Machine-learning estimates, not calculations

[ML-estimated r2SCAN+rVV10] tetragonal BaAu2O4(112) on a half-Heusler YPtSb(110) substrate: work of separation = 3.68 J/m²
[ML-estimated r2SCAN+rVV10] cubic Cs2TeCl6(100) on a monoclinic HfZrO4(001) [ferroelectric hafnia (100)] substrate: work of separation = 0.25 J/m²
[ML-estimated r2SCAN+rVV10] trigonal PtS2(0001) on a trigonal SrMg2Sb2(0001) substrate: work of separation = 0.54 J/m²
[ML-estimated r2SCAN+rVV10] bcc Li(111) on a corundum-type Mg4Nb2O9(0001) substrate (remark: this method failed a lab check: work of separation): work of separation = 1.5 J/m²